* orthorhombic Y2Si2Hg (Cmmm): ML-r²SCAN net magnetic moment 0.000 μB per atom
* Rb4LiSn8TeI2Br17 (P1): ML-HSEsol net magnetic moment 0.000 μB per atom